# A fitted model's guesses for known or invented materials (not simulated directly)

[ML-DFT-r2SCAN] Al2O3–Nb2O5–HfO2 glass (58.9 mol% Al2O3, 28 mol% Nb2O5, 13.1 mol% HfO2) (remark: a learned potential made the glass): static dielectric constant = 13.4
[ML-DFT-r2SCAN] amorphous Si7Se57S36 (remark: a learned potential made the glass): static dielectric constant = 6.18
[ML-DFT-r2SCAN] amorphous Sn77Mg16Si7 oxide (remark: a learned potential made the glass): static dielectric constant = 13.5
[ML-DFT-r2SCAN] Zr0.55Ti0.45O1.56N0.3 glass (remark: a learned potential made the glass): static dielectric constant = 28.7
[ML-DFT-r2SCAN] Si0.68Mg0.32O0.81N0.58 glass (remark: a learned potential made the glass): static dielectric constant = 8.0
[ML-DFT-r2SCAN] SiO2–WO3–In2O3 glass (73.5 mol% SiO2, 18.4 mol% WO3, 8.1 mol% In2O3) (remark: a learned potential made the glass): static dielectric constant = 5.71
[ML-DFT-r2SCAN] In43Se31As26 glass (remark: a learned potential made the glass): static dielectric constant = 21.6
[ML-DFT-r2SCAN] amorphous S65Bi27Ga8 oxide (remark: a learned potential made the glass): static dielectric constant = 10.9
[ML-DFT-r2SCAN] ZrO2–La2O3–Al2O3–SiO2 glass (75.3 mol% ZrO2, 10 mol% La2O3, 7.6 mol% Al2O3, 7.1 mol% SiO2) (remark: a learned potential made the glass): static dielectric constant = 20.9
[ML-DFT-r2SCAN] Si26Se26Ge25Te23 glass (remark: a learned potential made the glass): static dielectric constant = 13.4
[ML-DFT-r2SCAN] GeO2–MgO–SiO2–ZrO2 glass (47 mol% GeO2, 38 mol% MgO, 9 mol% SiO2, 6 mol% ZrO2) (remark: a learned potential made the glass): static dielectric constant = 9.2
[ML-DFT-r2SCAN] Te63Sb26Ge11 glass (remark: a learned potential made the glass): static dielectric constant = 41.7
[ML-DFT-r2SCAN] Al2O3–TiO2–HfO2–MgO glass (25 mol% Al2O3, 32.5 mol% TiO2, 31.2 mol% HfO2, 11.2 mol% MgO) (remark: a learned potential made the glass): static dielectric constant = 15.8
[ML-DFT-r2SCAN] Al2O3–SiO2–La2O3–MgO glass (18.9 mol% Al2O3, 36.5 mol% SiO2, 16.2 mol% La2O3, 28.4 mol% MgO) (remark: a learned potential made the glass): static dielectric constant = 11.4
[ML-DFT-r2SCAN] Si0.42Y0.34Ti0.24O0.73N0.73 glass (remark: a learned potential made the glass): static dielectric constant = 17.2
[ML-DFT-r2SCAN] amorphous Ge51In10Se39 (remark: a learned potential made the glass): static dielectric constant = 24.2
[ML-DFT-r2SCAN] amorphous Ti31Zr26Si26Ge17 oxide (remark: a learned potential made the glass): static dielectric constant = 12.8
[ML-DFT-r2SCAN] HfO2–La2O3–Ta2O5 glass (75 mol% HfO2, 18.8 mol% La2O3, 6.3 mol% Ta2O5) (remark: a learned potential made the glass): static dielectric constant = 21.1
[ML-DFT-r2SCAN] SiO2–Bi2O3–Al2O3–TiO2 glass (53.7 mol% SiO2, 19.5 mol% Bi2O3, 14.8 mol% Al2O3, 12.1 mol% TiO2) (remark: a learned potential made the glass): static dielectric constant = 10.6
[ML-DFT-r2SCAN] amorphous La52B48 oxynitride with 50% N (remark: a learned potential made the glass): static dielectric constant = 19.3
[ML-DFT-r2SCAN] ZrO2-BaO glass (molar ratio 92:8) (remark: a learned potential made the glass): static dielectric constant = 22.6
[ML-DFT-r2SCAN] Zr71Se20Fe9 glass (remark: a learned potential made the glass): static dielectric constant = 18.4
[ML-DFT-r2SCAN] SnO2–SiO2–In2O3–Ga2O3 glass (40 mol% SnO2, 38.8 mol% SiO2, 11.5 mol% In2O3, 9.7 mol% Ga2O3) (remark: a learned potential made the glass): static dielectric constant = 10.4
[ML-DFT-r2SCAN] In2O3-ZnO-Al2O3-Ga2O3 glass (molar ratio 81.1:11.3:4.7:2.8) (remark: a learned potential made the glass): static dielectric constant = 15.6
[ML-DFT-r2SCAN] Te56Sb42Ag2 glass (remark: a learned potential made the glass): static dielectric constant = 41.8
[ML-DFT-r2SCAN] Al2O3–ZrO2–HfO2–CaO glass (56.2 mol% Al2O3, 23.4 mol% ZrO2, 10.9 mol% HfO2, 9.4 mol% CaO) (remark: a learned potential made the glass): static dielectric constant = 11.7
[ML-DFT-r2SCAN] Al2O3–SiO2–Ga2O3 glass (53.8 mol% Al2O3, 31.9 mol% SiO2, 14.3 mol% Ga2O3) (remark: a learned potential made the glass): static dielectric constant = 8.1
[ML-DFT-r2SCAN] ZrO2–Ta2O5–SiO2–Nb2O5 glass (65 mol% ZrO2, 23.1 mol% Ta2O5, 10 mol% SiO2, 1.9 mol% Nb2O5) (remark: a learned potential made the glass): static dielectric constant = 19.4
[ML-DFT-r2SCAN] amorphous Ta38Hf34Sr28 oxide (remark: a learned potential made the glass): static dielectric constant = 16.2
[ML-DFT-r2SCAN] amorphous Si27Ge26Te47 (remark: a learned potential made the glass): static dielectric constant = 17.4
[ML-DFT-r2SCAN] Se42As28S17Ga13 glass (remark: a learned potential made the glass): static dielectric constant = 12.0
[ML-DFT-r2SCAN] amorphous La51Hf49 oxide (remark: a learned potential made the glass): static dielectric constant = 22.4